Estimates, from a fitted model

Each compound, then its ML-estimated band gap [eV]
BiSeCl (bismuth selenide chloride), 1.52
Hf₀.₉Zr₀.₁SiO₄, 7.40
Rb6Tl2Pt3Se7, 1.42
KEuPSe2S2, 2.13
LaLuTe₃, 0.70
Bi₁.₈₄Y₀.₁₆Se₃, 0.50
CuZr₂N₃, 1.72
Ta2Pt2.8Eu0.2S8, 1.06
La0.74Bi1.26S3, 1.12
Nb₂PdS₆, 0.82
Ag₂HgSnS₀.₂Se₃.₈, 0.75
CsPbBr₂.₆₈Cl₀.₃₂, 2.39
Tl₂FeGe₃S₈, 2.02
H₄CNCl₄, 4.56
OsSiS, 1.42
Na₂.₉₅Cu₀.₀₅GaAs₂ [Ibam], 1.10
Cu8SiO6, 2.09
BiSCl₀.₀₆Br₀.₉₄, 1.91
W0.4Nb0.6O3, 3.08
K7AsS6, 2.55
SiFe₀.₉₇Os₀.₀₃, 0.04
BaCdSnSe₄, 2.22
Mn₀.₀₉Zn₀.₉₁GeN₂, 2.85
K₀.₁Li₄.₉FeO₄, 3.01